Learned estimates of DFT results for known or invented materials.

- Y4Pd [#71]: ML-r²SCAN unscreened plasma frequency 2.25 eV
- Sr5Al18Fe2Pt3 [#63]: ML-r²SCAN unscreened plasma frequency 2.29 eV
- Sc2RhSn [#11]: ML-r²SCAN unscreened plasma frequency 2.93 eV
- ordered Mg1.5Zn1.5GaIr2 [#70]: ML-r²SCAN unscreened plasma frequency 3.29 eV
- SrSc2Pt2 [#139]: ML-r²SCAN unscreened plasma frequency 3.22 eV
- ScInZnGa [#216]: ML-r²SCAN unscreened plasma frequency 5.97 eV
- DyV4Zn4Rh4 [#12]: ML-r²SCAN unscreened plasma frequency 2.16 eV
- Zr4NbC5 [#166]: ML-r²SCAN unscreened plasma frequency 3.94 eV
- LaCuAgP [#129]: ML-r²SCAN unscreened plasma frequency 2.74 eV
- FeCoRh4Ga2 [#123]: ML-r²SCAN unscreened plasma frequency 4.17 eV
- ordered Hf0.5Zr1.5C [#83]: ML-r²SCAN unscreened plasma frequency 3.05 eV
- Rh2Cu [#71]: ML-r²SCAN unscreened plasma frequency 6.12 eV
- PrRh4P12 [#204]: ML-r2SCAN, from the Fermi surface average plasma frequency ωp 2.19 eV
- Li2PdPt [#99]: ML-r²SCAN unscreened plasma frequency 6.00 eV
- Zr5Sc2MnRu3Pb4 [P-3m1]: ML-r²SCAN unscreened plasma frequency 2.29 eV
- Ga12Ge7Sb8Pb [#146]: ML-r²SCAN unscreened plasma frequency 1.10 eV
- ordered BaPt3Sn0.5Ge0.5 [#12]: ML-r2SCAN, from the Fermi surface average plasma frequency ωp 3.04 eV
- MgZrSn [Pnma]: ML-r²SCAN unscreened plasma frequency 2.33 eV
- GdMgAu [#194]: ML-r²SCAN unscreened plasma frequency 3.89 eV
- MgSnSb [#129]: ML-r²SCAN unscreened plasma frequency 4.56 eV
- ZrSc11W2N12 [#146]: ML-r²SCAN unscreened plasma frequency 2.88 eV
- MgAgAl [#62]: ML-r²SCAN unscreened plasma frequency 5.39 eV
- La4PdAsTe2 [#10]: ML-r2SCAN+rVV10 unscreened plasma frequency 2.16 eV
- In12Bi3Sb4As2 [#65]: ML-r2SCAN+rVV10 unscreened plasma frequency 3.87 eV
- Sc3GeO4 [Cmmm]: ML-r2SCAN, from the Fermi surface average plasma frequency ωp 3.79 eV
- Ca5PtAu2 [#55]: ML-r²SCAN unscreened plasma frequency 2.87 eV
- Y2Rh4BeGa3 [P-4m2]: ML-r²SCAN unscreened plasma frequency 3.94 eV
- HfRh2B2C [#139]: ML-r²SCAN unscreened plasma frequency 4.52 eV
- SrMg4In15 [#123]: ML-r²SCAN unscreened plasma frequency 6.65 eV
- TaFeRhIr [I-4m2]: ML-r²SCAN unscreened plasma frequency 5.26 eV
- Ti3Pt4Al2 [#164]: ML-r²SCAN unscreened plasma frequency 2.37 eV
- Ga2Ge2Pd9RhAu6 [#139]: ML-r²SCAN unscreened plasma frequency 4.21 eV